Estimates, from a fitted model

Columns: ML-estimated formation energy [eV/atom]; ML-estimated hardness [GPa]; ML-estimated Debye temperature [K]; ML-estimated shear modulus G [GPa]
Mg4B = -0.06, 2.38, 473, 30.8
Li3BPtO4 = -2.02, 5.9, 441, 46.2
Pt2N = 0.30, 6.6, 254, 67
Ni2SiH2O5 = -1.78, 6.5, 556, 52
Li2CrMoH2O8 = -1.83, 2.46, 339, 15.9
ZrZn13 = -0.17, 3.93, 346, 52
Ga2Si = 0.00, 4.98, 339, 37.4
Ba5Pt3 = -0.70, 1.45, 124, 10.2